* film of Fm$\bar{3}$m vanadium nitride (100) on I$\bar{4}$2d CuBS$_2$(110): ML-r2SCAN+rVV10 with HSE06 band edges (remark: this method failed a lab check) electron barrier 0.98 eV
* Fm-3m NiSi2(110) on Pm-3m CsAu(110): ML-r2SCAN+rVV10 with HSE06 band edges (remark: this method failed a lab check) electron barrier 0.11 eV
* film of Fm$\bar{3}$m titanium nitride (100) on P3$_1$21 aluminum arsenate (10$\bar{1}$2), fit 2: ML-r2SCAN+rVV10 with HSE06 band edges (remark: this method failed a lab check) electron barrier 1.44 eV
* Fm-3m Ag(100) on P-62m SrP(10-10): ML-r2SCAN+rVV10 with HSE06 band edges (remark: this method failed a lab check) electron barrier 0.45 eV
* film of P6$_3$/mcm Zr$_5$Ge$_3$(10$\bar{1}$0) on F$\bar{4}$3m indium antimonide (111)A: ML-r2SCAN+rVV10 with HSE06 band edges (remark: this method failed a lab check) electron barrier -0.04 eV
* I4/mmm MoSi2(001) on Fm-3m YN(100): ML-r2SCAN+rVV10 with HSE06 band edges (remark: this method failed a lab check) electron barrier -0.17 eV
* film of C2/m CuAl(001) on Fm$\bar{3}$m sodium bromide (100), fit 2: ML-r2SCAN+rVV10 with HSE06 band edges (remark: this method failed a lab check) electron barrier 1.85 eV
* film of Fm$\bar{3}$m thorium(100) on Fddd RuAl$_2$(001): ML-r2SCAN+rVV10 with HSE06 band edges (remark: this method failed a lab check) electron barrier 0.78 eV
* Pm-3m NbIr3(100) on P63/mmc MoTe2(0001): ML-r2SCAN+rVV10 with HSE06 band edges (remark: this method failed a lab check) electron barrier 0.42 eV
* Pm-3m Pd3Sn(100) on Pm-3m KNiF3(100): ML-r2SCAN+rVV10 with HSE06 band edges (remark: this method failed a lab check) electron barrier 3.19 eV
* film of Fddd titanium digermanide (111) on F$\bar{4}$3m indium arsenide (100): ML-r2SCAN+rVV10 with HSE06 band edges (remark: this method failed a lab check) electron barrier -0.14 eV
* film of P6$_3$/mcm Nb$_5$N$_6$(10$\bar{1}$0) on Fm$\bar{3}$m barium selenide (100), fit 2: ML-r2SCAN+rVV10 with HSE06 band edges (remark: this method failed a lab check) electron barrier 0.24 eV
* film of Imm2 copper germanium telluride (010) on Fm$\bar{3}$m uranium dinitride (110): ML-r2SCAN+rVV10 with HSE06 band edges (remark: this method failed a lab check) electron barrier 0.36 eV
* film of Im$\bar{3}$m niobium(100) on Pnna SiPSe(001): ML-r2SCAN+rVV10 with HSE06 band edges (remark: this method failed a lab check) electron barrier 1.47 eV
* film of Fm$\bar{3}$m cobalt disilicide (110) on Fm$\bar{3}$m cesium hydride (110): ML-r2SCAN+rVV10 with HSE06 band edges (remark: this method failed a lab check) electron barrier 1.37 eV
* P6/mmm ThNi2(10-10) on I41/amd ThSiO4(110): ML-r2SCAN+rVV10 with HSE06 band edges (remark: this method failed a lab check) electron barrier 2.19 eV
* film of Fm$\bar{3}$m yttrium dodecaboride (110) on R$\bar{3}$ barium hexafluorostannate (11$\bar{2}$0): ML-r2SCAN+rVV10 with HSE06 band edges (remark: this method failed a lab check) electron barrier 0.85 eV
* film of Fm$\bar{3}$m holmium monotelluride (100) on R3c BiAlO$_3$(11$\bar{2}$0): ML-r2SCAN+rVV10 with HSE06 band edges (remark: this method failed a lab check; 4f levels left out) electron barrier 0.38 eV
* film of I4/mcm copper dialuminide (101) on Fd$\bar{3}$m lanthanum zirconate (110): ML-r2SCAN+rVV10 with HSE06 band edges (remark: this method failed a lab check) electron barrier 1.45 eV
* film of Pm$\bar{3}$m SrTl(100) on F$\bar{4}$3m indium phosphide (110): ML-r2SCAN+rVV10 with HSE06 band edges (remark: this method failed a lab check) electron barrier 0.31 eV
* film of P$\bar{6}$m2 molybdenum monocarbide (10$\bar{1}$0) on I4$_1$/amd BaCu$_2$O$_2$(001), fit 2: ML-r2SCAN+rVV10 with HSE06 band edges (remark: this method failed a lab check) electron barrier 1.67 eV
* C2/m Ni3Sn4(20-1) on R-3c Al2O3(0001): ML-r2SCAN+rVV10 with HSE06 band edges (remark: this method failed a lab check) electron barrier 4.71 eV
* film of Cmcm nickel monoboride (010) on Cmc2$_1$ ZrGeTe$_4$(010): ML-r2SCAN+rVV10 with HSE06 band edges (remark: this method failed a lab check) electron barrier 0.44 eV
* film of Fm$\bar{3}$m gold(111) on P2$_1$ ditellurium pentoxide (001): ML-r2SCAN+rVV10 with HSE06 band edges (remark: this method failed a lab check) electron barrier 0.43 eV